ZrSnO<sub>3</sub> (zirconium tin oxide) (R-3) / ML-r2SCAN+rVV10 (remark: without LO-TO splitting) / highest phonon wavenumber at q = 0 (without LO–TO splitting) 666 1/cm
RhPdAg<sub>3</sub>CuZn<sub>3</sub> (P4/n) / ML-r²SCAN / plasma frequency ω<sub>p</sub> 5.9 eV
amorphous Fe36Co52P12 / ML-r²SCAN (remark: a learned potential made the glass) / formation energy relative to the pure elements -0.1 eV per atom
AlInP2 (R3m), O on P's site / ML-DD-RSH-CAM (remark: further charges may be stable) / ε(0/1−) − E<sub>v</sub> 1.4 eV
Ti<sub>2</sub>Nb<sub>5</sub>AlB<sub>2</sub> (titanium niobium aluminum boride) (P4/mbm) / ML-r²SCAN / heat of formation -0.4 eV per atom
CdSe/Al<sub>x</sub>Ga<sub>1−x</sub>Sb (x = 0.6875) heterojunction (substrate: InAs<sub>0.9375</sub>Sb<sub>0.0625</sub>(001)) / ML-HSE06+SOC (remark: this method failed a lab check) / VBO (CdSe − Al<sub>0.6875</sub>Ga<sub>0.3125</sub>Sb) -1.3 eV
Cu(100)/1L-ZrS<sub>3</sub> / ML-r2SCAN+rVV10 with HSE06 band edges (remark: this method failed a lab check) / electron barrier height 0.2 eV
SrHfPt<sub>2</sub> intermetallic (P4/mmm) / ML-r²SCAN / heat of formation -1.0 eV per atom